Machine-learning estimates for known or invented materials.

ML-r²SCAN with hybrid band edges gives the a-Nd0.6Ti0.4O1.7–3C-SiC interface (remark: a learned potential made the glass; this method failed a lab check; 4f levels left out) a conduction band offset ΔE_c (positive if lower in 3C-SiC) of 2.32 eV.
ML-r²SCAN with hybrid band edges predicts that the a-Mg2Y2O5–1L MoS2 interface (remark: a learned potential made the glass; this method failed a lab check) has a conduction band offset ΔE_c (positive if lower in MoS2) of 3.30 eV.